## K3Sr3O4(OH)4·2H2O in Cmc21
ML-r²SCAN results
remark: without LO-TO splitting
highest zone-center phonon: 3775 cm-1

## interface between vanadium (110) and beryllium oxide (10−10)
ML-r2SCAN+rVV10 with HSE06 band edges results
electron barrier: 4.79 eV

## Sc-Ag-Zn compound Sc3Ag2Zn in P-3m1
ML-r²SCAN results
estimated band gap: 0.00 eV

## CuIn2GaO5 in P-6m2
ML-r²SCAN results
static dielectric constant: 9.8

## C16H17FO in P-1
ML-HSE results
estimated band gap: 4.15 eV

## amorphous In12Sb53Se35
ML-r2SCAN+rVV10 results
remark: a learned potential made the glass
density: 5.82 g/cm³

## LiAl3As2Se2 in P-4m2
an ML model of an optimally tuned hybrid with spin-orbit coupling results
estimated band gap: 2.96 eV

## amorphous La41Hf41Zr18 oxide
ML-r2SCAN with HSE06's shift results
remark: a learned potential made the glass; this method failed a lab check
estimated Tauc gap: 5.34 eV

## silver gallium sulfide (101) [I-42d]/potassium magnesium hydride (110) [Pm-3m] heterostructure
ML-r2SCAN+rVV10 with HSE06 band edges results
valence offset (film less substrate): 0.91 eV

## copper scandium nitride CuSc6N4 in I4/mmm
ML-r²SCAN results
plasma frequency: 2.93 eV

## ordered Mg0.5Hg0.5Te in R3m
ML-r2SCAN and r2SCAN+rVV10 results
static dielectric constant: 13.3

## LiInSiSe4 in I-4, (211)-oriented surface
ML-r2SCAN+rVV10 results
surface energy: 0.61 J/m2

## CaCdP2O7 in P-1
ML-r2SCANh results
static dielectric constant: 9.0

## silver hafnium oxide Ag2Hf4O9 in C2/m, fluorine at the oxygen position
ML-r2SCAN with HSE06 band edges results
remark: further charges may be stable
transition level above valence band (+1/0): 3.21 eV

## Zn0.375Cd0.625S0.0625Se0.9375–ZnS0.4375Te0.5625 heterointerface, pseudomorphic on In0.5Ga0.5As(001)
ML-HSE06+SOC results
remark: this method failed a lab check
electron barrier from the first layer into the second: 0.86 eV

## CsScSe2 in R-3m, neutral Se vacancy, Se-rich
ML-r²SCAN results
formation energy: 4.41 eV

## Zr in P63/mmc, dilute Mn solute
ML-r²SCAN results
heat of solution from its element: 0.36 eV

## Sr3FeMoWAu3O13 in P4mm
ML-r²SCAN results
estimated band gap: 0.00 eV

## lithium gallium iodide LiGaI4 in I-4
ML-r2SCAN+rVV10 results
hole mass: 1.80 m_e

## Fe3Si6Mo3W4 in P4mm
ML-r²SCAN results
formation energy: -0.23 eV/atom

## ordered Ga0.5Al0.5P in I-42d, phosphorus on the aluminum site
ML-HSE results
remark: further charges may be stable
transition level above valence band (+1/0): 1.50 eV

## C10H14S2 in C2/c
ML-HSE results
estimated band gap: 4.18 eV

## cesium potassium indium fluoride Cs2KIn3F12 in R-3m
ML-r²SCAN results
bulk modulus: 35.4 GPa

## interface between thallium (0001) and lithium chloride (001)
ML-r2SCAN+rVV10 with HSE06 band edges results
electron barrier: 3.33 eV